Properties predicted by machine learning for materials that may not exist (not first-principles results).

YPtMo (Imma), (101) surface; ML-DFT-r2SCAN; surface energy 1.90 J/m²